# Estimates from a network trained on simulations for real and hypothetical materials

With an ML model of a dielectric-dependent hybrid+SOC, we obtain for the BaTiO3/SrSn0.75Hf0.25O3 interface grown on Sr0.5Pb0.5Sn0.75Ti0.25O3(001) (remark: this method failed a lab check) a valence band offset (first layer relative to the second layer) of 0.95 eV.